Estimates, from a fitted model

# ML-estimated static dielectric constant; ML-estimated bulk modulus B [GPa]; ML-estimated Debye temperature θ_D [K]; ML-estimated formation energy [eV/atom]; ML-estimated modulus of elasticity [gigapascals]
Sc1.94Al0.06MoO6 25 164 547 -3.04 176
Te3Ag2Ga 12 39.5 155 -0.24 36.8
BaI0.5Cl1.5 8 30.4 192 -2.76 34.7
NaTi2BiS6 43 39.6 261 -1.14 56
Sr11Li2Sb8 16 34.4 215 -1.11 53
Na0.86Ag1.14MoO4 8 64 253 -1.62 45.5
ZnCoSiHO5 8 122 528 -2.00 153
Na6SiO8Se (I4_1/amd, tetragonal) 7.3 56 455 -2.06 74